Rough figures, taken from calculations and perturbed at random

approximate r2SCAN predicts that Ca in interstitial configuration carrying total charge +2 in LiTaO3 [R3c] (rhombohedral) (remark: In r2SCAN the search met a form with two or more host atoms on other elements' sites, 3.2 eV under the path's top) has a hopping barrier for long-range diffusion (in all three dimensions) of 4.39 eV. approximate r2SCAN gives interstitially diffusing H with charge -1 in ZrO2 (monoclinic) a long-range migration barrier (within the (1 0 0) plane) of 1.29 eV. approximate r2SCAN predicts that the interstitial Ag atom in the 0 charge state in BeO [P63mc] (wurtzite, unpaired electrons: 1) has a diffusion barrier (within the (0 0 1) plane) of 1.21 eV. approximate r2SCAN predicts that migration of interstitial Ti in SnO2 [P42/mnm] (rutile, charge +3, unpaired electrons: 1) (remark: At the lowest form or the saddle a carrier is only weakly bound, and spreads over much of the supercell) has an activation energy for migration (along [0 0 1]) of 1.11 eV.